Estimates, from a fitted model

Table. ML-estimated linear thermal expansivity [10⁻⁶/K].
RhAl5Y3La2 is 12.0
Mn2AlAgF10 is 13.9
Ti2SeC is 10.5
ordered Ge0.75Sn0.25 is 6.5
Mo13La is 6.2
PbNaCl3 is 29.5
Fe2N0.65C0.108O0.162 is 16.7
Pr0.4Nd0.6H1.88 is 13.7
Zn2PF is 14.2
P3Cd5IO12 is 12.1
K6Fe2S5 is 26.0
Li2MnO7V2 is 11.4
CrClO2 is 24.1